Rough figures, taken from calculations and perturbed at random

Compound	Symmetry	Case	Functional	Remark	Result
2H-AlN	-	Mg_Al-Zn_Al complex	approximate HSE06	-	binding energy (positive if they attract) (Fermi level at the valence band's top) 0.34 eV
β-Si3N4	-	Al substituting for Si in the first coordination shell of one Si atom in place of a host N atom	approximate HSE06	-	+2/0 charge-state transition energy above the VBM 2.14 eV
InGaZnO4	P2/m	Sn substituting for In immediately neighbouring one Mg atom in place of a host Zn atom, an ordered alloy	approximate HSE06	-	binding energy, neutral complex from neutral partners 0.16 eV
ZnSe	F-43m	W migration by the interstitial mechanism, zinc-blende, charge +3, unpaired electrons: 3	approximate r2SCAN	-	activation energy for migration (in all three dimensions) 1.51 eV
monoclinic HfO2	-	N_O-Cu_i complex	approximate HSE06	the host may rearrange around N_O–Cu_i(-2)	defect-pair binding energy for N_O(-1) + Cu_i(-1) → N_O–Cu_i(-2) 0.17 eV
wurtzite GaN	P63mc	one Li atom in place of a host Ga atom adjacent to one P atom in place of a host N atom	approximate HSE06	Li_Ga–P_N(+4) can rearrange into a lower defect; Li_Ga–P_N(+4) has rearranged away from the named sites; Li_Ga–P_N can rearrange into a lower defect	binding energy of the pair in charge state +4 4.48 eV
monoclinic ZrO2	-	single C atom replacing O and La at a site normally held by Zr on neighbouring sites	approximate HSE06	-	binding energy (positive if they attract) (C_O(+1) + La_Zr(-1) → C_O–La_Zr(0)) 1.18 eV
diamond-cubic Ge	Fd-3m	vacancy of Ge next to interstitial H	approximate HSE06	-	binding energy for v_Ge(-1) + H_i(-1) → v_Ge–H_i(-2) 2.27 eV